# Machine-learning estimates for possibly hypothetical materials (not first-principles results)

Calculations on BiCr3(SbO3)4 (R32, No. 155) with ML-r²SCAN+U and HSE06 yield an integrated molar absorption coefficient of the strongest IR band of 3864 km/mol. Calculations on BaY4SiO8 (Cm, No. 8) with ML-r2SCAN yield an integrated molar absorption coefficient of the strongest IR band of 1511 km/mol. Calculations on U2Cr2Sn3B12O29 (C2) with ML-r²SCAN+U and HSE06 yield an integrated molar absorption coefficient of the strongest IR band of 5502 km/mol. With ML-r2SCAN, we obtain for Y4Mn6Nb3RuO22 (C2/m, No. 12) an integrated molar absorption coefficient of the strongest IR band of 4207 km/mol. With ML-r²SCAN+rVV10 and r²SCAN, we obtain for BaYAgTe2Se (Cmcm) an integrated molar absorption coefficient of the strongest IR band of 320 km/mol. Calculations on K2PbO3 (Cmcm, No. 63) with ML-r2SCAN yield an integrated molar absorption coefficient of the strongest IR band of 765 km/mol. With ML-r²SCAN+U and HSE06, we obtain for RbCo(HCO2)3 (P6_322, No. 182) an integrated molar absorption coefficient of the strongest IR band of 3403 km/mol. Calculations on MgSr3Te4 (P2_1/c, No. 14) with ML-r²SCAN+rVV10 and r²SCAN yield an integrated molar absorption coefficient of the strongest IR band of 262 km/mol. Calculations on Ni2SnO4 (Cm, No. 8) with ML-r2SCAN yield an integrated molar absorption coefficient of the strongest IR band of 664 km/mol. With ML-r2SCAN, we obtain for Ba2SrBeO4 (P21/m) an integrated molar absorption coefficient of the strongest IR band of 1045 km/mol. Calculations on KRu(PO4)2 (P-1, No. 2) with ML-r2SCAN yield an integrated molar absorption coefficient of the strongest IR band of 4680 km/mol. Calculations on Cr2GaNiAg2Pb4F21 (Imma, No. 74) with ML-r²SCAN+U and HSE06 yield an integrated molar absorption coefficient of the strongest IR band of 1091 km/mol. With ML-r2SCAN, we obtain for BaScAgS3 (Cmcm, No. 63) an integrated molar absorption coefficient of the strongest IR band of 995 km/mol. Calculations on NaAsF6 (R-3) with ML-r2SCAN yield an integrated molar absorption coefficient of the strongest IR band of 591 km/mol. With ML-r2SCAN, we obtain for Rb2CO3 (P2_1/c, No. 14) an integrated molar absorption coefficient of the strongest IR band of 1336 km/mol. Calculations on SrSiF6 (R-3, No. 148) with ML-r2SCAN yield an integrated molar absorption coefficient of the strongest IR band of 1328 km/mol.